compound; functional; remark; separation work [J m⁻²]
orthorhombic Cu₃Sn(100)/orthorhombic ruthenium diarsenide (010) interface; ML-r²SCAN+rVV10; this method failed a lab check; 1.64
cubic sodium chloride (100)/tetragonal yttrium tetraboride (110) interface; ML-r²SCAN+rVV10; this method failed a lab check; 0.68
cubic cesium lead bromide (110)/orthorhombic ZrGeTe₄(010) interface; ML-r²SCAN+rVV10; this method failed a lab check; 0.21
I-42m Ag2BaGeS4(001) on F-43m InP(110); ML-r²SCAN+rVV10; this method failed a lab check; 0.58
α-Al(111)/tetragonal germanium dioxide (101) interface, lattice match 2; ML-r²SCAN+rVV10; this method failed a lab check; 2.54
monoclinic SrBi₂O₄(100)/cubic calcium fluoride (111) interface; ML-r²SCAN+rVV10; this method failed a lab check; 0.27
R-3m NaLuS2(10-14) on I4mm BaSrTi2O6(110) [perovskite (100)]; ML-r²SCAN+rVV10; this method failed a lab check; 1.79
Fm-3m HoAs(100) on Pnma Pd3B(110); ML-r²SCAN+rVV10; this method failed a lab check; 2.14
rhombohedral NaInSe₂(10-14)/cubic cadmium telluride (110) interface; ML-r²SCAN+rVV10; this method failed a lab check; 0.30
P63/mmc Li3P(0001) on Cmmm Ta5B6(010); ML-r²SCAN+rVV10; this method failed a lab check; 1.95
P63/mmc Zr2InN(0001) on F-43m LuNiSb(110); ML-r²SCAN+rVV10; this method failed a lab check; 3.13
anti-ThCr2Si2-type La₂BiO₂(101)/hexagonal gallium nitride (0001)A interface; ML-r²SCAN+rVV10; this method failed a lab check; 2.03